{"formula": "amorphous SnGeSbTe (atomic ratio Sn:Ge:Sb:Te = 8:34:16:42)", "xc": "ML-r²SCAN+rVV10", "remark": "a learned potential made the glass", "mass per unit volume [g/cc]": 5.73}
{"formula": "amorphous Si91Ca9 oxynitride with 24% N", "xc": "ML-r²SCAN+rVV10", "remark": "a learned potential made the glass", "mass per unit volume [g/cc]": 2.53}
{"formula": "amorphous InGaAsTe (atomic ratio In:Ga:As:Te = 14:7:19:60)", "xc": "ML-r²SCAN+rVV10", "remark": "a learned potential made the glass", "mass per unit volume [g/cc]": 5.51}
{"formula": "amorphous InGaS (atomic ratio In:Ga:S = 29:28:43)", "xc": "ML-r²SCAN+rVV10", "remark": "a learned potential made the glass", "mass per unit volume [g/cc]": 4.80}
{"formula": "amorphous FeSiTeSe (atomic ratio Fe:Si:Te:Se = 35:13:32:20)", "xc": "ML-r²SCAN+rVV10", "remark": "a learned potential made the glass", "mass per unit volume [g/cc]": 5.23}
{"formula": "amorphous AsSeS (atomic ratio As:Se:S = 4:86:10)", "xc": "ML-r²SCAN+rVV10", "remark": "a learned potential made the glass", "mass per unit volume [g/cc]": 4.00}
{"formula": "amorphous Hf29.1Si9.7O28.1N33", "xc": "ML-r²SCAN+rVV10", "remark": "a learned potential made the glass", "mass per unit volume [g/cc]": 8.51}
{"formula": "amorphous Si59La20Fe13Ti8 oxide", "xc": "ML-r²SCAN+rVV10", "remark": "a learned potential made the glass", "mass per unit volume [g/cc]": 3.63}
{"formula": "amorphous Hf65B35 oxide", "xc": "ML-r²SCAN+rVV10", "remark": "a learned potential made the glass", "mass per unit volume [g/cc]": 7.36}
{"formula": "amorphous Si37Bi33Fe30 oxide", "xc": "ML-r²SCAN+rVV10", "remark": "a learned potential made the glass", "mass per unit volume [g/cc]": 5.52}
{"formula": "amorphous Si32.9Zn9.3O23.1N34.7", "xc": "ML-r²SCAN+rVV10", "remark": "a learned potential made the glass", "mass per unit volume [g/cc]": 3.22}
{"formula": "amorphous Ca23.5Si14.4Ti3.3O58.8", "xc": "ML-r²SCAN+rVV10", "remark": "a learned potential made the glass", "mass per unit volume [g/cc]": 2.93}
{"formula": "amorphous Ge16S72Te12", "xc": "ML-r²SCAN+rVV10", "remark": "a learned potential made the glass", "mass per unit volume [g/cc]": 2.91}
{"formula": "amorphous Au82Sn18 oxide", "xc": "ML-r²SCAN+rVV10", "remark": "a learned potential made the glass", "mass per unit volume [g/cc]": 8.34}
{"formula": "amorphous Si21.3Ca10.6Mg7.5O60.6", "xc": "ML-r²SCAN+rVV10", "remark": "a learned potential made the glass", "mass per unit volume [g/cc]": 2.73}
{"formula": "amorphous Ta74Nb23Si3 oxide", "xc": "ML-r²SCAN+rVV10", "remark": "a learned potential made the glass", "mass per unit volume [g/cc]": 6.50}
{"formula": "amorphous Sn28.7Te4.7O66.7", "xc": "ML-r²SCAN+rVV10", "remark": "a learned potential made the glass", "mass per unit volume [g/cc]": 6.35}
{"formula": "CoMoP glass (atomic ratio Co:Mo:P = 66:13:21)", "xc": "ML-r²SCAN", "remark": "a learned potential made the glass", "mass per unit volume [g/cc]": 8.38}
{"formula": "amorphous GeTeSe (atomic ratio Ge:Te:Se = 13:49:38)", "xc": "ML-r²SCAN+rVV10", "remark": "a learned potential made the glass", "mass per unit volume [g/cc]": 5.03}
{"formula": "amorphous HfSnSe (atomic ratio Hf:Sn:Se = 56:17:27)", "xc": "ML-r²SCAN+rVV10", "remark": "a learned potential made the glass", "mass per unit volume [g/cc]": 10.89}
{"formula": "Zn0.82Ta0.11Ge0.07Ox glass", "xc": "ML-r²SCAN+rVV10", "remark": "a learned potential made the glass", "mass per unit volume [g/cc]": 6.01}
{"formula": "amorphous Zr31Hf2.3O66.7", "xc": "ML-r²SCAN+rVV10", "remark": "a learned potential made the glass", "mass per unit volume [g/cc]": 5.81}
{"formula": "amorphous GeSiAsTe (atomic ratio Ge:Si:As:Te = 14:8:7:71)", "xc": "ML-r²SCAN+rVV10", "remark": "a learned potential made the glass", "mass per unit volume [g/cc]": 5.18}
{"formula": "amorphous Ni72Sn19B9 oxynitride with 46% N", "xc": "ML-r²SCAN+rVV10", "remark": "a learned potential made the glass", "mass per unit volume [g/cc]": 5.63}